Calculated results with some random noise added

approximate HSE predicts that a C–N defect pair (C_O–N_O) in monoclinic HfO2 (space group #14) (remark: a level of C_O–N_O may be missing) has a binding energy Eb for C_O^{••••} + N_O′ → (C_O-N_O)^{•••} (> 0 is attractive) of 2.87 eV.
approximate HSE gives F on O's site next to Hf on Al's site in α-Al2O3 (space group R-3c) (remark: some electrons of F_O–Hf_Al(-3) may be the host's own; some electrons of F_O–Hf_Al(-4) may be the host's own) a (−3/−4) transition level above the valence band of 7.74 eV.
approximate HSE gives a Hf–Zn defect pair (Hf_Al–Zn_Al) in AlN a binding energy Eb for Hf_Al^{•} + Zn_Al′ → (Hf_Al-Zn_Al)^{×} (> 0 is attractive) of 0.93 eV.
approximate HSE gives a B–Li defect pair (B_Si–Li_i) in Si a binding energy Eb for B_Si′ + Li_i^{•} → (B_Si-Li_i)^{×} (> 0 is attractive) of 0.23 eV.
approximate HSE gives a vacancy–H defect pair (v_O–H_i) in ordered Hf0.5Zr0.5O2 (space group #7) (ordered alloy phase) a (−1/−2) double acceptor level above the valence band of 5.47 eV.